Properties predicted by machine learning for real and hypothetical materials (not first-principles results):

With ML-r²SCAN, we obtain for Hf₂O(SeO₄)₃ in R3̄c, #167 (remark: without LO-TO splitting) a highest Γ-point phonon frequency of 1058 1/cm.
Calculations on YGe4OLaH7Cl in C2/m with ML-r2SCAN+rVV10 (remark: without LO-TO splitting) yield a highest Γ-point phonon frequency of 2642 1/cm.
With ML-r²SCAN, we obtain for Ca₂Ba₂Nb in Immm, #71 (remark: without LO-TO splitting) a highest Γ-point phonon frequency of 191 1/cm.
Calculations on germanium monosulfide in Pnma, #62 with ML-r2SCAN+rVV10 (remark: without LO-TO splitting) yield a highest Γ-point phonon frequency of 334 1/cm.
Calculations on Sr₃Ca₃Zr₃Te₁₄ in P3, #143 with ML-r²SCAN (remark: without LO-TO splitting) yield a highest Γ-point phonon frequency of 221 1/cm.
With ML-r²SCAN, we obtain for La₂TiVN₅ in Cmc2₁, #36 (remark: without LO-TO splitting) a highest Γ-point phonon frequency of 846 1/cm.
Calculations on Y₂TiO₅ in R3c, #161 with ML-r2SCANh (remark: without LO-TO splitting) yield a highest Γ-point phonon frequency of 795 1/cm.
With ML-r²SCAN, we obtain for rubidium tantalate in R32, #155 (remark: without LO-TO splitting) a highest Γ-point phonon frequency of 844 1/cm.
With ML-r2SCANh, we obtain for BaTiSn2O6 in P42/mbc (remark: without LO-TO splitting) a highest Γ-point phonon frequency of 735 1/cm.
Calculations on LaGeAsO₆ in P6̄c2, #188 with ML-r²SCAN (remark: without LO-TO splitting) yield a highest Γ-point phonon frequency of 751 1/cm.
With ML-r²SCAN, we obtain for TiSi in Pnma (remark: without LO-TO splitting) a highest Γ-point phonon frequency of 452 1/cm.
With ML-r²SCAN, we obtain for LiSrAl3S6 in Cc (remark: without LO-TO splitting) a highest Γ-point phonon frequency of 531 1/cm.